A fitted model's guesses for materials that may not exist.

1. CdICl (P21/m): ML-r2SCAN+rVV10 valence-band separation Ev1 − Ev2 0.016 eV
2. K2Ag2CeS4 (#12): ML-r2SCAN+rVV10 valence-band separation Ev1 − Ev2 0.345 eV
3. TlTiWO5F (#46): ML-DFT (r2SCAN) valence-band separation Ev1 − Ev2 0.004 eV
4. gallium tantalate (#82): ML-r2SCAN+rVV10 valence-band separation Ev1 − Ev2 0.006 eV
5. Cd4Sb2O9 (#2): ML-DFT (r2SCAN) valence-band separation Ev1 − Ev2 0.010 eV
6. Rb4Re6S13 (#15): ML-DFT (r2SCAN) valence-band separation Ev1 − Ev2 0.017 eV
7. Ge8H8BrNO (P-1): ML-r2SCAN+rVV10 valence-band separation Ev1 − Ev2 0.121 eV
8. RhAsS (#31): ML-DFT (r2SCAN) valence-band separation Ev1 − Ev2 0.385 eV
9. K2Sc2ZrSe6 (#12): ML-r2SCAN+rVV10 valence-band separation Ev1 − Ev2 0.001 eV
10. Ag2ThBr8 (#12): ML-r2SCAN+rVV10 valence-band separation Ev1 − Ev2 0.062 eV
11. K3NaH4 (#221): ML-DFT (r2SCAN) valence-band separation Ev1 − Ev2 0.015 eV
12. MgN2S2 (#19): ML-r2SCAN+rVV10 valence-band separation Ev1 − Ev2 0.001 eV
13. CsYS2 (#166): ML-r2SCAN+rVV10 valence-band separation Ev1 − Ev2 0.000 eV
14. ZnCdIn4Sn2N8 (#121): ML-DFT (r2SCAN) valence-band separation Ev1 − Ev2 0.002 eV
15. LaBiTe3 (P21/m): ML-r2SCAN+rVV10 valence-band separation Ev1 − Ev2 0.143 eV
16. K2Sn3B3PdSe11 (Immm): ML-r2SCAN+rVV10 valence-band separation Ev1 − Ev2 0.097 eV